Formula & Symmetry & Case & Theory & Remark & Result \\
\hline
MgAu on 6H-SiC(0001) & - & - & ML-r2SCAN & - & interface energy 1.89 J/m² \\
NbAu2(10-11)/ZnSb2O6(100) Schottky contact, fit 2 & - & - & ML-r2SCAN+rVV10 with HSE06 band edges & this method failed a lab check & electron barrier -0.28 eV \\
orthorhombic SnOHBr & Pbam & point defect Br(i), defect formation energy minimized over growth conditions & ML-r2SCAN with HSE06 band edges & further charges may be stable & formation energy with Fermi level in mid gap 1.83 eV \\
amorphous silicon titanium oxynitride (Ti/(Si+Ti) = 0.41, N/(N+O) = 0.22) & - & - & ML-r2SCAN+rVV10 & a learned potential made the glass & density 3.03 g/cm³ \\
NaGeO(PO4) & C2/c & - & ML-r2SCAN & - & bulk modulus 129 GPa \\
In0.625Ga0.375As0.0625P0.9375/Al0.125Ga0.875As0.1875Sb0.8125 on Al0.5625Ga0.4375Sb(001) & - & - & ML-HSE06 + SOC & this method failed a lab check & electron barrier from the first layer into the second 0.37 eV \\
amorphous Y0.43Si0.4Ti0.17O1.78 & - & - & ML-r2SCAN & a learned potential made the glass & formation energy -3.35 eV/atom \\
tetragonal BeFe3 & P4/mmm & - & ML-r2SCAN & - & predicted band gap 0.00 eV \\
Ti3Au on Si(001), with segregated Sn & - & - & ML-r2SCAN & - & interface energy 0.30 J/m² \\
crystalline Mo3Ca on amorphous HfO2 & - & - & ML-r2SCAN & a learned potential made the glass & unrelaxed work of separation 3.18 J/m² \\
orthorhombic Fe4PtIr2 & Cmmm & - & ML-r2SCAN & - & plasma frequency 4.10 eV \\
rhombohedral ordered CsRb0.5Na0.5AgPO4 & R3 & - & ML-r2SCAN & - & bulk modulus 39.5 GPa \\